Machine-learned estimates follow: all values approximate what the named method would give, and none is a calculation or measurement. Some random noise has been added.

The ML-predicted DFT-HSE06 prediction for the binding energy Eb for neutral defects (positive means attraction) of Ag in an interstitial position adjacent to Ti in an interstitial position (Ag_{i}–Ti_{i}) in wurtzite GaN (P63mc) is 1.64 eV.
The predicted pairing energy for neutral defects (positive if bound) for S on N's site next to interstitial Au in wurtzite GaN (P63mc), using ML-predicted DFT-HSE06, is about 1.8 eV.
The pairing energy for neutral pair from neutral constituents (energy released on pairing) for the complex formed by Be on the Zn site and Te on the O site in ZnGaInO₄ (P2/m, an ordered alloy), according to ML-predicted DFT-HSE06, is 0.9 eV.
Q: What is the ML-predicted DFT-HSE06 pair binding energy for neutral pair from neutral constituents (isolated defects minus complex) for the As-Ta pair (As_Ca–Ta_i) in cubic calcium fluoride? A: 3.46 eV.
Note that the ML-predicted DFT-HSE06 pair binding energy for neutral defects (isolated defects minus complex) for the P-Zr pair (P_Hf–Zr_i) in zircon-type hafnium(IV) silicate is 6.05 eV.
As for an Ag–Ag defect pair (Ag(Hf)–Ag(i)) in ordered Hf0.5Zr0.5O2 (Pc, #7, ordered alloy), the complex binding energy (positive if bound) for neutral defects with ML-predicted DFT-HSE06 comes out at 5.12 eV.
What does ML-predicted DFT-HSE06 give for the complex binding energy (> 0 is attractive) for neutral pair from neutral constituents of interstitial Ag next to interstitial Mn in ZnTe (F-43m)? about 0.4 eV.
Entry for a vacancy of Sn next to interstitial Nb in alpha-SnO (P4/nmm): ML-predicted DFT-HSE06 complex binding energy for neutral pair from neutral constituents (positive = bound) = 2.7 eV.
We report the ML-predicted DFT-HSE06 binding energy (positive if they attract) (between neutral defects) for the vacancy-ruthenium pair (V_O–Ru_La) in rhombohedral lanthanum aluminate (R-3c) as 1.6 eV.
For the complex formed by tin at a substitutional site and vanadium at a substitutional site in cubic carbon (No. 227), ML-predicted DFT-HSE06 gives the pair binding energy for neutral defects (energy released on pairing) as 1.89 eV.
The table lists the ML-predicted DFT-HSE06 binding energy (positive if they attract) (between neutral defects) for a F–Mn defect pair (F_O–Mnᵢ) in cuprite Cu₂O as 2.27 eV.
With ML-predicted DFT-HSE06, the binding energy E_b (neutral pair from neutral constituents, isolated defects minus complex) for the platinum–manganese complex (Pt_Ge–Mnᵢ) in α-quartz germanium oxide is 6.3 eV.
In the case of substitutional strontium on the tin site paired with the sodium interstitial in tetragonal SnO, the binding energy (neutral defects, energy cost of separating the pair) from ML-predicted DFT-HSE06 is 1.1 eV.
Density functional theory with ML-predicted DFT-HSE06 puts the binding energy (positive if they attract) (between neutral defects) for a defect pair of Bi substituting for O and Fe substituting for Ge in α-quartz germania at 2.0 eV.
The pair binding energy (neutral defects, positive = bound) that ML-predicted DFT-HSE06 assigns to the gold-silicon pair (Au(i)–Si(O)) in beta-gallium oxide is 0.8 eV.
For the barium-phosphorus pair (Ba_Ti–P_Sr) in tetragonal SrTiO3, the pairing energy (positive if bound) for neutral defects at the ML-predicted DFT-HSE06 level of theory is 4.2 eV.
The table lists the ML-predicted DFT-HSE06 binding energy (positive if they attract) (between neutral defects) for the carbon interstitial adjacent to a zirconium-for-hafnium substitution (C(i)–Zr(Hf)) in orthorhombic hafnium oxide (Pca21, #29) as 0.3 eV.
